Provenance: each value below was estimated by a machine-learned model emulating the named method, and none was calculated or measured. Some random noise has been added.

For a system consisting of a Zr_Si-C_i pair in silicon, the ML-HSE association energy for neutral defects (energy cost of separating the pair) is about 2.1 eV.
We report the ML-r²SCAN solute segregation energy (energy with the dopant at its preferred interface site less that with it in the semiconductor) for one S atom in an interstitial position where Ti$_2$Cu$_3$ (relaxed from COD 1525232) meets Si(110) (remark: an idealized interface) as about -2.7 eV.
At the ML-HSE level, the E_bind for neutral pair from neutral constituents (energy released on pairing) for the F–Au complex (F_{O}–Auᵢ) in HfSiO₄ (I4₁/amd) is about 2.9 eV.
System: Al on the Ge sublattice at an interface site in the Mo$_3$Si (A15)/Ge(100) stack (remark: an idealized interface); functional: ML-r²SCAN; bulk-to-interface segregation energy: -1.2 eV.
